Output of a DFT surrogate for known or invented materials (not first-principles results).

When CrSiF6(001) surface (P-1) is calculated with ML-r2SCAN+U+rVV10, the surface energy is 0.32 J/m2.
When LiInRh(0001) surface (P6_3/mmc) is calculated with ML-r2SCAN+rVV10, the surface energy is 1.07 J/m2.